Gd$_6$Ca$_2$BaO$_{12}$ [P$\bar{6}$] by ML-PBE0 (remark: without LO-TO splitting) => highest optical phonon frequency at Γ 621 cm⁻¹
C$_{16}$H$_{20}$N$_2$ [P2$_1$/c] by ML-r2SCAN (remark: without LO-TO splitting) => highest optical phonon frequency at Γ 3205 cm⁻¹
Sn$_2$Ti$_3$Tb$_2$O$_{13}$ [P$\bar{1}$] by ML-HSE06 (remark: without LO-TO splitting) => highest optical phonon frequency at Γ 801 cm⁻¹
Hf$_4$Pr$_4$Rb$_5$O$_{16}$F [P4/nmm] by ML-r2SCAN (remark: without LO-TO splitting) => highest optical phonon frequency at Γ 809 cm⁻¹
Co5PdO8 [F-43m] by ML-r2SCAN (remark: without LO-TO splitting) => highest optical phonon frequency at Γ 658 cm⁻¹
K$_2$GeTeO$_6$ [Imma] by ML-r2SCAN (remark: without LO-TO splitting) => highest optical phonon frequency at Γ 799 cm⁻¹
SrLaNbGaAsO5 [Cmcm] by ML-r2SCAN+rVV10 (remark: without LO-TO splitting) => highest optical phonon frequency at Γ 786 cm⁻¹
Co$_2$LiNa$_3$Ge$_2$O$_8$ [P2$_1$] by ML-r2SCAN+U (remark: without LO-TO splitting) => highest optical phonon frequency at Γ 804 cm⁻¹